These calculated values have been blurred a little, so none is exact.

As for YSe on Si(001) (remark: this method failed its lab check), the Schottky barrier Φp with approximate r2SCAN with HSE06 band edges comes out at about 0.98 eV.
Q: What is the approximate HSE06 hybrid DFT dopant energy on the Ga sublattice deep inside GaAs, relative to the primary interface site for Be incorporated on Al or Ga sites at the AlAs/GaAs(001) heterojunction interface (1.56×10¹⁴/cm²)? A: about 0.0 eV.
The approximate r2SCAN with HSE06 band edges Schottky barrier Φn for TiAl3 on diamond(111) (remark: this method failed its lab check) is about 4.16 eV.
The conduction-band edge of SrF2 above that of Ca2Nb2O7 that approximate r2SCAN+rVV10 with HSE06 band edges assigns to Fm-3m SrF2(110) on Fd-3m Ca2Nb2O7(110) is about 2.06 eV.
What does approximate HSE06 hybrid DFT give for the binding energy Eb (Fermi level at the host's own trapped hole's level, isolated defects minus complex) of F on O's site next to Ti on Ga's site in β-Ga2O3 (C2/m)? about -0.7 eV.
Going by approximate r2SCAN meta-GGA, the 3D migration barrier for Si migration by the vacancy mechanism in Pt (Fm-3m, fcc, on Pt's site, paired with a vacancy of Pt) (remark: The final single points moved r2SCAN's barrier by -0.10 eV, so it depends on the k-points, or on which electronic state a run finds) should be 0.03 eV.
Turning to diffusion of interstitial palladium in hafnium(IV) oxide (HfO2) (Pca2_1, polar orthorhombic, charge state 0), the approximate r2SCAN meta-GGA upper bound on the 3D migration barrier amounts to about 2.5 eV.
When B incorporated on Al or Ga sites at the AlN/GaN(0001) heterojunction interface (0.71×10¹⁴/cm²) is treated with approximate r2SCAN meta-GGA, the E_seg (relative to bulk GaN) is about 0.0 eV.
According to approximate r2SCAN+rVV10, the interface separation energy for P6_3/mmc Hf(0001) deposited on P4/nmm WO3(001) (remark: this method failed a lab check: work of separation) equals 3.1 J/m^2.
Q: What is the approximate r2SCAN meta-GGA metastable charge-state transition level (+/2+) referenced to the VBM for S on O's site in beta-Ga2O3 (C2/m)? A: about 0.5 eV.
For reference, the approximate r2SCAN meta-GGA (0 0 1) in-plane migration barrier for diffusion of the N(S)-V(S) complex in tungsten(IV) sulfide (WS2) (P6_3/mmc, bulk 2H, charge state -1) is about 2.92 eV.
For a system consisting of the Sc impurity in W at T = 550 K, the approximate r2SCAN meta-GGA Gibbs free energy of grain boundary segregation is about -0.7 eV.
For the binding energy Eb (neutral pair from neutral constituents, isolated defects minus complex) for H(i)–H(i) in indium gallium zinc oxide (InGaZnO4) (P2/m, chemically ordered alloy), the approximate HSE06 hybrid DFT value is 0.06 eV.
Evaluating the charge-state transition level (0/2+) referenced to the VBM for Mg(Hf)–W(Hf) in monoclinic hafnium(IV) oxide (P2_1/c) (remark: the host may rearrange around Mg_Hf–W_Hf(+2)) with approximate HSE06 hybrid DFT gives 1.07 eV.
The change in the band offsets of In0.5Al0.5P relative to In0.5Ga0.5P for boron incorporated on aluminum, gallium or indium sites at the interface between In0.5Al0.5P and the In0.5Ga0.5P(001) substrate (1.55×10¹⁴/cm²), according to approximate r2SCAN meta-GGA, is -0.01 eV.
